Output of a DFT surrogate (not calculations).

Calculations on two-layer CaPS3 with ML-r2SCAN+rVV10 (remark: this method failed a lab check) yield a work of separation of 0.203 J m⁻².
Calculations on a dilute Si solute in Sb (#166) with ML-r2SCAN+rVV10 yield a dissolution energy from the elemental solute of 0.69 eV.
With ML-RPBE, we obtain for a (11-22)-oriented CaMnBeAs2 surface (#156) a RPBE ΔE_ads(*N) of 0.82 eV.
With ML-r2SCAN+rVV10, we obtain for a v_La⁰ center in LaCoSb2 (#129) (lanthanum-rich environment) an E_f of 4.49 eV.